ML estimates for real and hypothetical materials (not simulated directly)

ML-r2SCAN run on Ce2GaGe2 (cerium gallium germanide) in P4/mbm, #127 finished: Drude plasma energy ħΩ_p = 2.1 eV
ML-r2SCAN, from the Fermi surface run on Eu-Zn compound EuZn3 in I-43m, #217 finished: average Drude plasma frequency = 2.8 eV
ML-r2SCAN run on Zr-Ag-Al compound Zr2AgAl in Pmn21, #31 finished: Drude plasma energy ħΩ_p = 3.0 eV
ML-r2SCAN run on Ga16Co56NiSn in Cm finished: Drude plasma energy ħΩ_p = 3.9 eV
ML-r2SCAN run on Pt2Rh6SmSn5Zr in P4/nmm, #129 finished: Drude plasma energy ħΩ_p = 3.1 eV
ML-r2SCAN run on Ti4PdAl in P4/mmm finished: Drude plasma energy ħΩ_p = 3.3 eV
ML-r2SCAN run on Ag6CeF12 (silver cerium fluoride) in P3m1, #156 finished: Drude plasma energy ħΩ_p = 0.4 eV
ML-r2SCAN run on Zr5CoP3 in P63/mcm finished: Drude plasma energy ħΩ_p = 2.6 eV
ML-r2SCAN run on Sr-In-Sn compound Sr2InSn2 in P4/mbm, #127 finished: Drude plasma energy ħΩ_p = 3.3 eV
ML-r2SCAN run on BiNi2S4Y4 in C2/m, #12 finished: Drude plasma energy ħΩ_p = 2.1 eV
ML-r2SCAN run on BaPt2Pb2 in Cmm2 finished: Drude plasma energy ħΩ_p = 3.2 eV
ML-r2SCAN run on Ni-Sn compound Ni2Sn3 in P63/mmc, #194 finished: Drude plasma energy ħΩ_p = 5.8 eV
ML-r2SCAN run on Sc2MgGe2 in I422 finished: Drude plasma energy ħΩ_p = 2.3 eV
ML-r2SCAN run on SrMg3Ti7Si10 in P-3m1 finished: Drude plasma energy ħΩ_p = 2.3 eV
ML-r2SCAN run on La2Ca3ZnGa4 in P63/mmc finished: Drude plasma energy ħΩ_p = 2.2 eV
ML-r2SCAN run on Mo-Cu-Ir compound MoCu2Ir in Pmm2, #25 finished: Drude plasma energy ħΩ_p = 5.6 eV
ML-r2SCAN run on ordered Al1.75Ga0.25Sn3PdRh4 in R3, #146 finished: Drude plasma energy ħΩ_p = 3.0 eV
ML-r2SCAN run on Be9Cr16Mo9 in P1 finished: Drude plasma energy ħΩ_p = 1.8 eV
ML-r2SCAN run on Zr4GeC3 in P63/mmc finished: r2SCAN plasma frequency = 4.2 eV
ML-r2SCAN run on Fe-Co-Ga compound Fe5CoGa2 in Pbam, #55 finished: Drude plasma energy ħΩ_p = 4.3 eV
ML-r2SCAN run on Mg-Bi compound Mg8Bi7 in P-3m1, #164 finished: Drude plasma energy ħΩ_p = 3.5 eV
ML-r2SCAN run on Mn8Ga2Bi in C2/m finished: Drude plasma energy ħΩ_p = 2.4 eV
ML-r2SCAN run on Ba-Mg-Zn compound BaMg4Zn9 in I4/mcm, #140 finished: Drude plasma energy ħΩ_p = 3.7 eV
ML-r2SCAN run on Nb2O3Te4Ti6 in R-3, #148 finished: r2SCAN plasma frequency = 1.8 eV